Surrogate-model predictions

1. zinc-blende InP, Hf-on-In substitution and the In vacancy side by side: ML-predicted HSE06 binding energy (positive if they attract) (Hf_In(+1) + v_In(0) → Hf_In–v_In(+1)) 0.15 eV
2. wurtzite GaN, In_Ga-Si_N complex: ML-estimated HSE06 (remark: shallow levels aren't counted) transition level above valence band (+5/+3) 0.17 eV
3. polar orthorhombic HfO2, La on Hf's site next to interstitial F: ML-HSE06 (remark: shallow levels aren't counted) transition level for +2/+1 relative to the VBM 0.37 eV
4. wurtzite AlN, substitutional silver on the aluminum sublattice paired with a missing nitrogen atom: ML-HSE06 (remark: shallow levels aren't counted) transition level above valence band (+2/+1) 0.57 eV
5. beta-Si3N4 in P63/m, single Zr atom replacing Si and P at a site normally held by Si side by side: ML-predicted HSE06 (remark: shallow levels aren't counted) energy of the -1/-2 transition above the valence band top 4.73 eV
6. β-Ga2O3, Be_Ga-Cd_Ga pair: surrogate HSE06 (remark: shallow levels aren't counted) transition level above valence band (+1/0) 0.62 eV
7. 4H-SiC, F substituting for C paired with F replacing a C atom: ML-HSE06 binding energy (positive if they attract) (F_C(+1) + F_C(+3) → F_C–F_C(+4)) 0.11 eV
8. rock-salt MgO, C on Mg's site next to interstitial Be: ML-predicted HSE06 binding energy for C_Mg(0) + Be_i(0) → C_Mg–Be_i(0) 4.55 eV
9. theta-Al2O3, C on O's site next to La on Al's site: ML-predicted HSE06 (remark: shallow levels aren't counted) +2/+1 charge-state transition energy above the VBM 2.69 eV
10. monoclinic ZrO2 in P21/c, Y on Zr's site next to a vacancy of Zr: surrogate HSE06 (remark: shallow levels aren't counted) position of the -1/-3 level above the VBM 2.14 eV
11. quartz-type GeO2, interstitial Ag atoms in charge state +2: ML-estimated r2SCAN migration barrier 0.28 eV
12. InGaZnO4 in P2/m, N occupying one O site as a nearest neighbour of a single Ag atom replacing Zn, an ordered alloy: estimated HSE06 binding energy at E_F = mid-gap 0.15 eV
13. silicon, phosphorus on the silicon site beside silver on the silicon site: ML-estimated HSE06 fixed-charge binding energy (q = -1) 1.43 eV
14. alpha-quartz SiO2 in P3221, F_O-Zn_Si pair: ML-predicted HSE06 (remark: shallow levels aren't counted) ε(0/-1) above the valence band maximum 1.51 eV
15. rutile (TiO2), one Na atom in an interstitial position in the first coordination shell of one F atom in an interstitial position: surrogate HSE06 binding energy when E_F lies at mid-gap 0.19 eV